ML-r2SCAN with HSE06's shift gives amorphous GeO2-CaO (25 mol% CaO, balance GeO2) (remark: a learned potential made the glass; this method failed a lab check) a predicted Tauc gap of 4.42 eV.
ML-r2SCAN with HSE06's shift gives amorphous Te81Y9Si7As3 (remark: a learned potential made the glass; this method failed a lab check) a predicted Tauc gap of 0.75 eV.
ML-r2SCAN with HSE06's shift predicts that amorphous Ge49As27S17Te7 (remark: a learned potential made the glass; this method failed a lab check) has a predicted Tauc gap of 0.49 eV.
ML-r2SCAN with HSE06's shift predicts that amorphous Mg50Fe50 oxynitride with 52% N (remark: a learned potential made the glass; this method failed a lab check) has a predicted Tauc gap of 3.01 eV.